Surrogate-model predictions

I4/mcm CuAl2(211) on Fm-3m Al(111)
functional: ML-r2SCAN+rVV10
ideal work of separation: 2.18 J/m2

TmTl(110)/tin disulfide (0001)
functional: ML-r2SCAN+rVV10
remark: this method failed a lab check: work of separation
ideal work of separation: 1.86 J/m2

scandium monosulfide (100)/barium zirconate (100)
functional: ML-r2SCAN+rVV10
remark: this method failed a lab check: work of separation
ideal work of separation: 0.87 J/m2

zirconium(10-11)/nickel antimonide (10-11)
functional: ML-r2SCAN+rVV10
ideal work of separation: 3.76 J/m2